Surrogate-model predictions

Be(0001) on SrMoO4(112) (scheelite structure) by ML-estimated r²SCAN+rVV10 (remark: this method failed a lab check: a work of adhesion's change between two substrates) -> ideal work of separation 0.8 J m-2
IrO2 (100) on top of ZnGeAs2 (110) by ML-estimated r²SCAN+rVV10 (remark: this method failed a lab check: work of separation) -> ideal work of separation 1.91 J m-2